Estimates for ideal, clean interfaces

Q: What does ML-r2SCAN+rVV10 give for LaSn<sub>3</sub> (100) [Pm-3m]/Ho<sub>2</sub>O<sub>2</sub>Se (0001) [P-3m1] (remark: this method failed a lab check: work of separation)?
A: The work of separation (WoS) is 1 J/m2.

Task: estimate the ML-r2SCAN+rVV10 result for Ni (111) [Fm-3m]/BaTiO<sub>3</sub> (110) [P4mm] (remark: this method failed a lab check: work of separation).
Answer: work of separation (WoS) 1.24 J/m2

Task: estimate the ML-r2SCAN+rVV10 result for P63/mmc WB2(0001) on Pm-3m PdCu3(100).
Answer: work of separation (WoS) 4.61 J/m2

Q: What does ML-r2SCAN+rVV10 give for SnS<sub>2</sub> (0001) [P-3m1]/BeSe (110) [F-43m]?
A: The work of separation (WoS) is 0.18 J/m2.

Q: What does ML-r2SCAN+rVV10 give for ZrO<sub>2</sub> (111) [Fm-3m]/InSb (111)A [F-43m]?
A: The work of separation (WoS) is 0.43 J/m2.

Task: estimate the ML-r2SCAN+rVV10 result for Fm-3m Ag(100) on F-43m AlP(100) (remark: this method failed a lab check: work of separation).
Answer: work of separation (WoS) 1.34 J/m2

Q: What does ML-r2SCAN+rVV10 give for the interface between Sb (0001) and LiCl (001) (remark: this method failed a lab check: a work of adhesion's change between two substrates)?
A: The interfacial cleavage energy is 0.23 J/m2.

Task: estimate the ML-r2SCAN+rVV10 result for CoCr<sub>2</sub>O<sub>4</sub> (100) [Fd-3m]/SrS<sub>2</sub> (001) [I4/mcm].
Answer: work of separation (WoS) 2.1 J/m2

Q: What does ML-r2SCAN+rVV10 give for ZrRh<sub>3</sub> (110) [Pm-3m]/ZrTe (10-10) [P-6m2]?
A: The work of separation (WoS) is 2.57 J/m2.

Task: estimate the ML-r2SCAN+rVV10 result for Cu<sub>3</sub>Au (111) [Pm-3m]/VIr<sub>3</sub> (111) [Pm-3m].
Answer: work of separation (WoS) 4.26 J/m2

Q: What does ML-r2SCAN+rVV10 give for RbGeI<sub>3</sub> (100) [Pm-3m]/InP (100) [F-43m]?
A: The work of separation (WoS) is 0.7 J/m2.

Task: estimate the ML-r2SCAN+rVV10 result for Mo<sub>5</sub>Si<sub>3</sub> (100) [I4/mcm]/TaGe<sub>2</sub> (10-10) [P6<sub>2</sub>22].
Answer: work of separation (WoS) 4 J/m2

Task: estimate the ML-r2SCAN+rVV10 result for Pb<sub>2</sub>OClF (010) [Cmme]/BaS (100) [Fm-3m].
Answer: work of separation (WoS) 0.24 J/m2

Task: estimate the ML-r2SCAN+rVV10 result for SrMg<sub>2</sub>As<sub>2</sub> (0001) [P-3m1]/CeO<sub>2</sub> (111) [Fm-3m].
Answer: work of separation (WoS) 1.03 J/m2

Task: estimate the ML-r2SCAN+rVV10 result for Ac (110) [Fm-3m]/AuSn (10-11) [P6<sub>3</sub>/mmc].
Answer: work of separation (WoS) 2.55 J/m2

Q: What does ML-r2SCAN+rVV10 give for C2/m Ga2O3(100) on P42/mnm SnO2(100)?
A: The work of separation (WoS) is 0.41 J/m2.

Q: What does ML-r2SCAN+rVV10 give for Os (0001) [P6<sub>3</sub>/mmc]/AuSn<sub>4</sub> (110) [Ccce]?
A: The work of separation (WoS) is 2.53 J/m2.

Q: What does ML-r2SCAN+rVV10 give for TiSi<sub>2</sub> (010) [Cmcm]/K<sub>3</sub>AuO (100) [Pm-3m] (remark: this method failed a lab check: work of separation)?
A: The work of separation (WoS) is 1.03 J/m2.

Task: estimate the ML-r2SCAN+rVV10 result for TaIr<sub>3</sub> (111) [Pm-3m]/TaTe<sub>2</sub> (20-1) [C2/m].
Answer: work of separation (WoS) 1.65 J/m2

Task: estimate the ML-r2SCAN+rVV10 result for ZrSi (001) [Cmcm]/CuS (0001) [P6<sub>3</sub>/mmc].
Answer: work of separation (WoS) 2.21 J/m2

Task: estimate the ML-r2SCAN+rVV10 result for LaRu<sub>2</sub> (110) [Fd-3m]/V<sub>3</sub>B<sub>4</sub> (001) [Immm].
Answer: work of separation (WoS) 4.81 J/m2

Task: estimate the ML-r2SCAN+rVV10 result for P42/mnm RuO2(101) on R-3m Bi4Se3(0001).
Answer: work of separation (WoS) 0.57 J/m2

Task: estimate the ML-r2SCAN+rVV10 result for TaAs<sub>2</sub> (10-1) [C2/m]/InSe (0001) [P-6m2] (remark: this method failed a lab check: work of separation).
Answer: work of separation (WoS) 0.23 J/m2

Q: What does ML-r2SCAN+rVV10 give for Nb<sub>5</sub>Ge<sub>3</sub> (110) [I4/mcm]/PdAs<sub>2</sub> (110) [Pa-3]?
A: The work of separation (WoS) is 3.33 J/m2.

Task: estimate the ML-r2SCAN+rVV10 result for Hf<sub>2</sub>Si (001) [I4/mcm]/BAsO<sub>4</sub> (100) [I-4] (remark: this method failed a lab check: work of separation).
Answer: work of separation (WoS) 3.93 J/m2

Task: estimate the ML-r2SCAN+rVV10 result for YSe (100) [Fm-3m]/Pd (110) [Fm-3m].
Answer: work of separation (WoS) 3.39 J/m2

Task: estimate the ML-r2SCAN+rVV10 result for NbTe<sub>4</sub> (111) [P4/mcc]/Nb (110) [Im-3m].
Answer: work of separation (WoS) 2.56 J/m2

Q: What does ML-r2SCAN+rVV10 give for Sc(0001) on VC(001) (rock salt structure) (remark: this method has passed no lab check, and failed one on pairs that react)?
A: The interfacial cleavage energy is 3.58 J/m2.

Task: estimate the ML-r2SCAN+rVV10 result for PdGa (100) [P2<sub>1</sub>3]/ZnO<sub>2</sub>H<sub>2</sub> (101) [P2<sub>1</sub>2<sub>1</sub>2<sub>1</sub>] (remark: this method failed a lab check: work of separation).
Answer: work of separation (WoS) 0.69 J/m2

Q: What does ML-r2SCAN+rVV10 give for Si (100) [Fd-3m]/Gd<sub>3</sub>BiO<sub>3</sub> (100) [C2/m]?
A: The work of separation (WoS) is 1.83 J/m2.

Task: estimate the ML-r2SCAN+rVV10 result for SrSn (111) [Cmcm]/LaCd (110) [Pm-3m].
Answer: work of separation (WoS) 1.47 J/m2

Q: What does ML-r2SCAN+rVV10 give for FeAl<sub>3</sub>Si<sub>2</sub> (110) [Pbcn]/ScB<sub>2</sub> (10-11) [P6/mmm]?
A: The work of separation (WoS) is 3.07 J/m2.